Machine-learning estimates, not calculations

ML-predicted HSE predicts that Li on Si's site next to Sb on Si's site in 4H-SiC (space group P63mc) has a binding energy (positive if they attract) (Li_Si(-3) + Sb_Si(+1) → Li_Si–Sb_Si(-2)) of 1.31 eV.